Calculated results with some random noise added

Crystal & Space group & System & Functional & Remark & Result \\
\hline
wurtzite AlN & P63mc, No. 186 & Li_Al–S_N pair & approximate DFT-HSE06 & - & transition level ε(+/0) measured from the VBM 0.7 eV \\
ZrHfO4 & Pc, No. 7 & Ga_Hf–Si_Hf pair, chemically ordered alloy & approximate DFT-HSE06 & some electrons of Ga_Hf–Si_Hf(-3) may be the host's own & transition level ε(-/3-) measured from the VBM 4.94 eV \\
monoclinic HfO2 & P21/c, No. 14 & Ti_Hf–F_i pair & approximate DFT-HSE06 & Ti_Hf–F_i can rearrange into a lower defect & transition level ε(-/2-) measured from the VBM 4.37 eV \\
wurtzite GaN & P63mc & O on N's site next to a vacancy of Ga & approximate DFT-HSE06 & - & transition level ε(-/2-) measured from the VBM 2.28 eV \\
α-quartz SiO2 & P3221, No. 154 & Al_Si–S_O pair & approximate DFT-HSE06 & - & transition level ε(2+/+) measured from the VBM 1.06 eV \\
alpha-Al2O3 & R-3c, No. 167 & N_O–v_O pair & approximate DFT-HSE06 & - & transition level ε(2+/+) measured from the VBM 1.68 eV \\
c-In2O3 & - & Mg_In–F_i pair & approximate DFT-HSE06 & Mg_In–F_i(0) can rearrange into a lower defect; Mg_In–F_i can rearrange into a lower defect & transition level ε(0/-) measured from the VBM 0.8 eV \\
fluorite CaF2 & - & La_Ca–F_i pair & approximate DFT-HSE06 & - & transition level ε(+/0) measured from the VBM 0.98 eV \\